SrIrO3 [P21/m] by ML-DFT-HSE06 => estimated band gap 0.88 eV
EuIn2Se2S2 [Imma] by ML-DFT-HSE06 => estimated band gap 0.53 eV
Li3Tl(BrO3)4 [R32] by ML-DFT-HSE06 => estimated band gap 4.41 eV
ScZrO2N [I212121] by ML-DD-r²SCANH with spin-orbit coupling => estimated band gap 4.21 eV
KRe8Po8S8Cl31 [P1] by ML-HSE06+D3 => estimated band gap 2.06 eV
MnZnGa2O4 [C2/m] by ML-DFT-HSE06 => estimated band gap 1.76 eV
Y2ScZrO5N [P1] by ML-DD-r²SCANH with spin-orbit coupling => estimated band gap 5.28 eV
Ca6P2C [P21/c] by ML-DFT-HSE06 => estimated band gap 0.41 eV
Mn3IrAs4 [P2/m] by ML-DFT-HSE06 => estimated band gap 0.00 eV
K3Tl2YS6 [C2/m] by ML-DFT-HSE06 => estimated band gap 1.85 eV
NpAsS [P21/m] by ML-DFT-HSE06 => estimated band gap 0.00 eV
SrMgCdO3 [P-3m1] by ML-G0W0 with spin-orbit coupling => estimated band gap 3.61 eV
Pd2RhSb [I-4m2] by ML-DFT-HSE06 => estimated band gap 0.00 eV
Ra3Sc2O5Cl2 [I4/mmm] by ML-DFT-HSE06 => estimated band gap 5.28 eV
Cs2Hg5S6 [P-4m2] by ML-DFT-HSE06 => estimated band gap 1.19 eV
YBe3N3 [Pm-3n] by ML-DFT-HSE06 => estimated band gap 2.48 eV
Ba2YbIrO6 [Fm-3m] by ML-DFT-HSE06 => estimated band gap 0.79 eV
C16H17ClO [P-1] by ML-DFT-HSE06 => estimated band gap 4.03 eV
Dy2Sc14Te16Se7O [P1] by ML-DFT-HSE06 (remark: 4f levels left out) => estimated band gap 1.07 eV
CuBS [R3m] by ML-DD-r²SCANH with spin-orbit coupling => estimated band gap 1.13 eV
Gd2AsO5 [P-1] by ML-DFT-HSE06 => estimated band gap 4.54 eV
Fe2PdO4 [Pbca] by ML-DFT-HSE06 => estimated band gap 2.29 eV
MgSnSiO5 [C2/c] by ML-PBE0 => estimated band gap 5.87 eV
KHf3NbO9 [Pmn21] by ML-DFT-HSE06 => estimated band gap 4.86 eV
Ca3Ce4Tl3F2 [Amm2] by ML-DFT-HSE06 => estimated band gap 0.00 eV
Cu2RuO5 [C2/m] by ML-DFT-HSE06 => estimated band gap 1.44 eV
LaAlH6 [R-3m] by ML-DFT-HSE06 => estimated band gap 3.19 eV
V2O5 [C2/c] by ML-DFT-HSE06 => estimated band gap 2.61 eV
Rh3In2O2 [R-3m] by ML-DFT-HSE06 => estimated band gap 0.00 eV
Zn2AlPSe2 [Cmc21] by ML-DFT-HSE06 => estimated band gap 2.95 eV
NbAsSe4 [P-6m2] by ML-DFT-HSE06 => estimated band gap 0.00 eV
AgIn2PS2 [Cc] by ML-G0W0 with spin-orbit coupling => estimated band gap 1.19 eV